Source of all values: a machine-learned model estimating the named method's output, not calculations or measurements. Some random noise has been added.

Q: What is the ML-estimated r2SCAN+rVV10 work of separation for Pd(111) on wurtzite-type ZnO(10-10) with N at 3/4 monolayer coverage where the two meet (remark: this method failed a lab check: a work of adhesion's change between two substrates)? A: 0.47 J/m2.
The ML-estimated r2SCAN value of the relaxed work of separation (cost per unit area of detaching the film, with the impurity on the more favourable face) for Cu(001) in contact with zircon-type HfSiO4(101) across an interface containing Cr at a dose of 6.9e14 cm^-2 (remark: not checked against measurements) is about 2.0 J/m2.
The short answer is that the ML-estimated r2SCAN relaxed separation work (lower of the values for leaving the impurity on the film or on the substrate) for Li(110) on B-ended TiB2(0001) (aluminium diboride structure) with B at a dose of 1.3e15 cm^-2 where the two meet (remark: not checked against measurements) is 2.51 J/m2.
Question: For Ni(111) in contact with corundum-type Ga2O3(0001) across an interface containing B at a dose of 6.2e14 cm^-2 (remark: not checked against measurements), what is the relaxed work of adhesion in ML-estimated r2SCAN? Answer: 3.4 J/m2.
Modelling a layer of Sb(0001) on a substrate of CaF2(111) (fluorite structure) with 7.9e14 Cl atoms per square centimetre sandwiched between them (remark: this method failed a lab check: a work of adhesion's change between two substrates) with ML-estimated r2SCAN+rVV10, one finds that the relaxed separation work is 0.23 J/m2.
The table lists the ML-estimated r2SCAN work of separation (relaxed separated slabs minus the joined interface, per unit area, with the impurity on its preferred side) for the Au(111)/Mo-ended Mo2B(001) (CuAl2 structure) stack with 10.6 atoms/nm² of S between the layers (remark: not checked against measurements) as about 0.23 J/m2.
Estimated interfacial work of separation for Ag(111) in contact with rock salt-type TaN(001) across an interface containing a sheet density of 8.5e14 Cr atoms per cm² (remark: this method has passed no lab check, and failed one on pairs that react) (ML-estimated r2SCAN+rVV10): 3.4 J/m².
Result for a layer of Pb(001) on a substrate of ζ-Fe2N-type Mo2C(101) with 1.60 ML of C sandwiched between them (remark: not checked against measurements), ML-estimated r2SCAN level, relaxed interfacial work of separation: about 0.03 J/m2.
With the ML-estimated r2SCAN+rVV10 functional, the relaxed separation work for Ir(111) on ZrO2(111) (baddeleyite structure) with 3.0e14 F atoms per square centimetre between them (remark: this method failed a lab check: a work of adhesion's change between two substrates) works out to about 1.3 J/m².
For Ag(111) bonded to Al-ended 211 MAX-type Ti2AlC(0001) with 0.33 ML of O in between (remark: not checked against measurements), we find the ML-estimated r2SCAN relaxed work of adhesion to be about 1.5 J/m2.
According to ML-estimated r2SCAN, the relaxed adhesion energy (work per area to split the interface, minimized over which surface keeps the impurity) for the Pt(111)/LiNbO3(11-20) (lithium niobate structure) interface after the addition of 3.7e14 Mg atoms per square centimetre (remark: not checked against measurements) equals 1.3 J/m2.
Checked the ML-estimated r2SCAN impurity-modified work of separation for a film of Cu(001) on TaN-ended Ta2N(-12-11) (ε-Fe2N structure) with N at an areal density of 2.9 nm^-2 at the interface (remark: not checked against measurements) and got about 2.3 J/m2.
The value we adopt for the ML-estimated r2SCAN relaxed separation work (lower of the values for leaving the impurity on the film or on the substrate) of Ag(111) on TaN-ended Ta2N(-12-11) (ε-Fe2N structure) with 0.60 ML of F between them (remark: not checked against measurements) is 0.2 J/m2.
The ML-estimated r2SCAN data give the relaxed work of separation for the Ga(010)/WSi2(101) (molybdenum disilicide structure) stack with F at 12.3 atoms per nm² between the layers (remark: not checked against measurements) as 0.25 J/m2.
